# Properties predicted by machine learning (not first-principles results)

| Crystal | Space group | Functional | Total (electronic + ionic) dielectric constant |
|---|---|---|---|
| tetragonal Au1 K4 O4 | I4/m, no. 87 | ML-r2SCANh | 8 |
| LuGaO3 | R-3c | ML-DFT (r2SCAN) | 26 |
| monoclinic O5 Ta2 | P21/c, no. 14 | ML-r2SCAN+rVV10 | 31 |
| tetragonal Rb4 Se1 Te1 | P4/mmm, no. 123 | ML-DFT (r2SCAN) | 5.9 |
| BaNd2ZnSe5 | I4/mcm | ML-DFT (r2SCAN) | 22 |
| triclinic Hg1 O6 Sc2 Si1 | P-1, no. 2 | ML-r2SCAN and HSE06 | 13 |
| GaSi2As | I-42d | ML-r2SCAN and r2SCAN+rVV10 | 13 |
| tetragonal Ag3 F7 Mn1 | P4/mbm, no. 127 | ML-r2SCAN and r2SCAN+rVV10 | 9 |
| tetragonal O3 Sr1 Ti1 | I4/mcm, no. 140 | ML-r2SCAN+U and HSE06 | 143 |
| orthorhombic Fe2 O1 Ra1 S2 | Pmmn, no. 59 | ML-r2SCAN and HSE06 | 13 |
| rhombohedral B2 Ca1 O6 Sn1 | R-3, no. 148 | ML-DFT (r2SCAN) | 8 |
| Al3AsSe3 | Cm | ML-r2SCAN and r2SCAN+rVV10 | 9 |
| monoclinic In1 S6 Sc3 | C2/c, no. 15 | ML-r2SCAN and r2SCAN+rVV10 | 21 |
| CaMn3SiSb2Se9 | P-1 | ML-r2SCAN+rVV10, with PBEsol+U's ε∞ | 25 |
| trigonal As2 Ce1 Li2 | P-3m1, no. 164 | ML-DFT (r2SCAN) | 22 |
| orthorhombic Ba3 Ca1 S4 | Cmmm, no. 65 | ML-r2SCAN and r2SCAN+rVV10 | 14 |